To the reader: each result here is what a machine-learned model estimates the named functional would give, not a calculation or measurement. Some random noise has been added.

With exchange and correlation described by surrogate HSE06, the pair binding energy for neutral pair from neutral constituents (energy cost of separating the pair) for Mo on Ga's site next to Nb on Ga's site in zinc-blende GaAs (F-43m) is 0.4 eV.
The surrogate HSE06 prediction for the binding energy (positive if they attract) (between neutral defects) of the Si–S complex (Si_{Se}–S_{Se}) in zinc-blende ZnSe is -0.04 eV.
[surrogate HSE06] The binding energy (positive if they attract) (between neutral defects) for a nitrogen substitutional on oxygen next to scandium at an interstitial site in HfO2 (#29) is 4.5 eV.
System: interstitial Cu next to interstitial Ni in zinc-blende CdTe (F-43m); functional: surrogate HSE06; Eb for neutral defects (isolated defects minus complex): 0.90 eV.
